Estimated by a model fitted to DFT

Formula  Functional  Remark  Work of separation [J/m²]
Pnnm NiSb2(010) on F-43m ZnSe(100)  ML-predicted r²SCAN+rVV10  this method failed a lab check: work of separation  0.5
In(101) (I4/mmm)/P₂O₅(100) (Pnma)  ML-predicted r²SCAN+rVV10  this method failed a lab check: work of separation  0.2
K₂PdCl₆(111) (Fm3̄m)/SrF₂(111) (Fm3̄m)  ML-predicted r²SCAN+rVV10  -  0.4
TbAs(100) (Fm3̄m)/Ga(111) (Cmce)  ML-predicted r²SCAN+rVV10  -  1.2
TiSe(101̄0) (P6₃/mmc)/Co₂MnGa(110) (Fm3̄m)  ML-predicted r²SCAN+rVV10  -  2.1
LaFeO₃(100) (Pnma)/OsSb₂(110) (Pnnm)  ML-predicted r²SCAN+rVV10  -  0.7
Rb₂Te(111) (Fm3̄m)/AlN(0001)A (P6₃mc)  ML-predicted r²SCAN+rVV10  -  0.8
C2/c SrAl4O7(001) on Fm-3m SnTe(110)  ML-predicted r²SCAN+rVV10  -  1
RuAl(100) (Pm3̄m)/Pt₂Si(101) (I4/mmm)  ML-predicted r²SCAN+rVV10  -  3.9
PdS(001) (P4₂/m)/PtO₂(010) (Pnnm)  ML-predicted r²SCAN+rVV10  -  1.2
Cr(110) on YB2(10−11) (aluminium diboride structure)  ML-predicted r²SCAN+rVV10  this method has passed no lab check, and failed one on pairs that react  3.8
I4/m Ti5Se4(110) on P63/mmc Hf2S(10-12)  ML-predicted r²SCAN+rVV10  -  2.3
P63/m Nb3S4(10-10) on Fm-3m PaN(100)  ML-predicted r²SCAN+rVV10  -  2
NdPt₂(110) (Fd3̄m)/LaPt₂(100) (Fd3̄m)  ML-predicted r²SCAN+rVV10  -  3.2
LaRu₂(110) (Fd3̄m)/BiFeO₃(112̄0) (R3c)  ML-predicted r²SCAN+rVV10  this method failed a lab check: work of separation  3.2
Co₂FeAl(110) (Fm3̄m)/BaTiO₃(112̄0) (R3m)  ML-predicted r²SCAN+rVV10  this method failed a lab check: work of separation  1.4
MgAl₂O₄(100) (Fd3̄m)/NiO(100) (Fm3̄m)  ML-predicted r²SCAN+rVV10  -  1.3
MgTe(101̄0) (P6₃mc)/CuCl(111)A (F4̄3m)  ML-predicted r²SCAN+rVV10  -  0.6
BiInO₃(110) (Pna2₁)/Ag₂BaS₂(101̄1) (P3̄m1)  ML-predicted r²SCAN+rVV10  -  0.7
IrSi(010) (Pnma)/GaSe(0001) (P6̄m2)  ML-predicted r²SCAN+rVV10  this method failed a lab check: work of separation  0.6
In(001) (I4/mmm)/Hf(101̄1) (P6₃/mmc)  ML-predicted r²SCAN+rVV10  -  2.7
AcH₂(111) (Fm3̄m)/Nb₅Te₄(100) (I4/m)  ML-predicted r²SCAN+rVV10  -  0.6
Fm-3m Ir(100) on P-3m1 MgI2(0001)  ML-predicted r²SCAN+rVV10  this method failed a lab check: work of separation  0.5
I4/mcm Ta2B(001) on Im-3m Na(100)  ML-predicted r²SCAN+rVV10  -  1.3
TiAl₃(112) (I4/mmm)/ScB₁₂(100) (Fm3̄m)  ML-predicted r²SCAN+rVV10  -  3.8
Fm-3m LaN(100) on P-31m BaSb2O6(10-12)  ML-predicted r²SCAN+rVV10  -  1.5
AuSn₄(010) (Ccce)/CrSi₂(101̄0) (P6₂22)  ML-predicted r²SCAN+rVV10  this method failed a lab check: work of separation  2.2
CuGaTe₂(110) (I4̄2d)/RbSmSe₂(0001) (R3̄m)  ML-predicted r²SCAN+rVV10  -  0.2
I4/mcm TiSb2(112) on I41/amd YSi2(001)  ML-predicted r²SCAN+rVV10  -  1.5
MoC(101̄0) (P6̄m2)/TiO₂(101) (P4₂/mnm)  ML-predicted r²SCAN+rVV10  this method failed a lab check: work of separation  1.6
Hf₂Ge(112) (I4/mcm)/Mg(0001) (P6₃/mmc)  ML-predicted r²SCAN+rVV10  -  2.2
ScSb(100) (Fm3̄m)/HfRu(110) (Pm3̄m)  ML-predicted r²SCAN+rVV10  -  2.4